1. amorphous As30Se70: an ML model of a learned potential density 4.2 g/cm³
2. amorphous Si43Al36La21 oxide: an ML model of a learned potential density 3.4 g/cm³